# Properties predicted by machine learning

According to ML-hybrid DFT (HSE06), Cd5S5HI [#31] has a predicted bandgap energy of 2.3 eV.
At the ML-DFT (r2SCAN) level, SnGa2Mg5 [#140] shows a shear modulus G of 21 GPa.
According to ML-DFT (r2SCAN), Sc7Ta3O18 [C2/m] has a conduction-band effective mass of 2.1 m0.
According to ML-DFT (r2SCAN), the In8BaCl7F19(120) surface [#26] has a specific surface energy of 0.4 J m⁻².
According to ML-r2SCAN with hybrid band edges, amorphous Y0.6Nb0.4O1.9 on 4H-SiC (remark: a learned potential made the glass; this method failed a lab check) has an electron injection barrier of -0.2 eV.
According to ML-r2SCAN+rVV10, amorphous La49Hf48Co3 oxide (remark: a learned potential made the glass) has a Young's modulus of 104 GPa.
At the ML-HSE06 + spin-orbit coupling level, the interface of In0.5625Al0.1875Ga0.25As0.8125P0.1875 with In0.5625Ga0.4375As0.8125Sb0.1875 (substrate: InP(001)) (remark: this method failed a lab check) shows a conduction band offset ΔE_c (positive if lower in In0.5625Al0.1875Ga0.25As0.8125P0.1875) of -0.2 eV.
According to ML-r2SCAN+rVV10, 1L Bi2Te3 supported on Ca2N has an unrelaxed interfacial cleavage energy of 2.0 J m⁻².
At the ML-r2SCAN+rVV10 level, the GeAs4Se8(211) surface [#216] (from the bulk band edges) shows a valence band maximum below the vacuum level of 5.3 eV.
According to ML-r2SCAN+rVV10, glassy 58.3Ta2O5-33.3WO3-8.3Nb2O5 (mol%) (remark: a learned potential made the glass) has a formation energy per atom of -2.8 eV/atom.
According to ML-hybrid DFT (HSE06), GaCo4 [#2] has a predicted bandgap energy of 0.0 eV.
According to ML-DFT (r2SCAN), BaSr2CuAu8 [P-1] has an ω_p of 3.8 eV.